Q: What does ML-DFT (LDA) give for La6Rh5 (P-31m)?
A: The formation energy is -0.67 eV/atom.

Q: What does ML-DFT-r2SCAN give for SrAgIrF$_6$ (No. 149)?
A: The predicted E$_g$ is 2.27 eV.

Task: estimate the ML-DFT-r2SCAN result for NPt$_2$Zn$_4$ (No. 136).
Answer: bulk modulus B$_0$ 158 GPa

Task: estimate the ML-r²SCAN+rVV10 result for Nb$_2$InCu$_3$S$_{10}$ (No. 6).
Answer: bulk modulus B$_0$ 40.7 GPa